Approximate values: calculated results with some random noise added.

If you need the migration barrier (in all three dimensions) for Hf migration by the interstitial mechanism in Al2O3 (R-3c, corundum, charge +4) (remark: 1 of the search's elastic bands or relaxations gave no result, which could hide a lower path), approximate hybrid DFT (HSE06) gives 4.1 eV.
Modelling a silicon-for-hafnium substitution paired with a tantalum-for-hafnium substitution in monoclinic HfO2 with approximate PBE0, one finds that the binding energy (positive if they attract) (Si_Hf(-1) + Ta_Hf(0) → Si_Hf–Ta_Hf(-1)) is 0.24 eV.
The approximate hybrid DFT (HSE06) number for the metastable transition level below conduction band (+1/0) of a germanium-for-aluminum substitution paired with an oxygen-for-nitrogen substitution in wurtzite AlN (P6_3mc) is 2.84 eV.
Within the approximate DFT (r2SCAN) approximation, the migration barrier (in all three dimensions) for Si migration by the interstitial mechanism in Y2O3 (Ia-3, bixbyite, charge 0) takes the value 1.4 eV.
For cubic La2O3(110)/cubic ZnGa2O4(110), the conduction offset (film less substrate) at the approximate r²SCAN+rVV10 with HSE06 band edges level of theory is about 0.93 eV.
For substitutional Mg on the Ga or In site at the In0.5Ga0.5P/GaAs(001) heterointerface (1.56·10¹⁴ at./cm²), the energy relative to the main interface site (in place of In, in the first atomic layer of In0.5Ga0.5P) expected from approximate DFT (r2SCAN) is about 0.2 eV.
Q: What is the approximate DFT (r2SCAN) free energy of segregation to grain boundaries for the vanadium impurity in W at T = 850 K? A: 0.00 eV.
With the approximate hybrid DFT (HSE06) functional, the binding energy (positive if they attract) (between neutral defects) for a beryllium-for-boron substitution paired with a silicon-for-boron substitution in hexagonal BN works out to 3.33 eV.
